Q: What does ML-DFT (r2SCAN) give for Y4RhAgAu2 (space group R-3m, rhombohedral)?
A: The plasma frequency is 4.9 eV.